Estimates, from a fitted model

Columns: ML-estimated high-frequency dielectric constant; ML-estimated band gap E_g [eV]; ML-estimated coefficient of thermal conductivity [W/(m K)]; ML-estimated incompressibility [GPa]
Mg2Cu(ClO)2, 3.65, 2.4, 5.3, 57
Rb7Hf2F15, 1.98, 9.0, 0.93, 29.9
manganese magnesium tantalum oxide (Mn3MgTa2O9), 4.21, 3.2, 2.68, 157
magnesium nickel oxide (Mg0.99Ni0.01O), 2.94, 6.9, 39.1, 163
Zn0.9Co0.1S, 5.5, 3.1, 4.71, 75
lead tin selenide (Pb0.5Sn0.5Se), 24.5, 0.23, 0.95, 48.2
Al0.9In0.1N, 4.34, 5.0, 18.9, 193
chromium manganese selenide (Cr2MnSe4), 9.4, 1.1, 2.90, 71
antimony nitride (SbN), 10.3, 1.4, 12.1, 51
scandium mercury selenide (Sc2HgSe4), 8.1, 1.0, 1.34, 69
RbAgC1.94Zr0.06N2, 2.52, 4.0, 1.08, 16.4
sodium zinc indium oxide (Na9Zn2In3O11), 3.02, 3.1, 2.80, 67
magnesium iron oxide (Mg0.38Fe0.62O), 4.15, 2.5, 6.5, 156
I-42m KNa2PS4, 3.68, 3.8, 1.28, 24.3
CBr, 3.60, 3.6, 2.70, 12.1
AlGeF7, 1.92, 9.0, 5.2, 31.5